# Estimates from a network trained on simulations (not simulated directly)

[ML-HSE06 + SOC] AlP/In0.0625Al0.4375Ga0.5Sb on Si(001) (remark: this method failed a lab check): Ec(In0.0625Al0.4375Ga0.5Sb) - Ec(AlP) = 0.18 eV
[ML-r²SCAN+rVV10] Fm-3m Pt(110)/Imma SiB3(110) interface (remark: this method failed a lab check): work of separation W_sep = 4.39 J/m²
[ML-DFT-HSE06] monoclinic Nb2SiO7 (#3), (110) slab, from the bulk band edges: valence band maximum below the vacuum level = 9.13 eV
[ML-r²SCAN+rVV10 with HSE06 band edges] orthorhombic perovskite-type CaSnO3(001) with a Sb(0001) overlayer: electron injection barrier = 0.80 eV